Task: estimate the ML-r2SCAN meta-GGA result for the (100) Th2LiN3 surface (No. 71).
Answer: surface energy 1.02 J/m²

Task: estimate the ML-r2SCAN meta-GGA result for the (111) Cs3SbSe4 surface (No. 62).
Answer: surface energy 0.18 J/m²

Task: estimate the ML-r2SCAN+rVV10 result for the (211) Al2CdS4 surface (No. 227).
Answer: surface energy 0.81 J/m²

Task: estimate the ML-r2SCAN meta-GGA result for the (100) surface of SrCa2Pt (P1).
Answer: surface energy 0.49 J/m²

Task: estimate the ML-r2SCAN meta-GGA result for the (0001) SnSc2Se5 surface (No. 187).
Answer: surface energy 0.03 J/m²

Task: estimate the ML-r2SCAN meta-GGA result for the (132) surface of La2Ru2Ga (Cmce).
Answer: surface energy 1.03 J/m²

Task: estimate the ML-r2SCAN meta-GGA result for the (110) Ta3Zr5Ca3LiO21 surface (No. 36).
Answer: surface energy 1.17 J/m²

Task: estimate the ML-r2SCAN meta-GGA result for the (10-2) Al2CaO4-II surface.
Answer: surface energy 1.44 J/m²

Q: What does ML-r2SCAN meta-GGA give for the (001) TaK18As5S24 surface (No. 81)?
A: The surface energy is 0.27 J/m².

Task: estimate the ML-r2SCAN+rVV10 result for the (11-20) GaCu3Te3 surface (No. 148).
Answer: surface energy 0.37 J/m²

Task: estimate the ML-r2SCAN meta-GGA result for the (111) Li6Se3S surface (No. 35).
Answer: surface energy 0.34 J/m²

Q: What does ML-r2SCAN+rVV10 give for the (110) NaIF4 surface (No. 140)?
A: The surface energy is 0.32 J/m².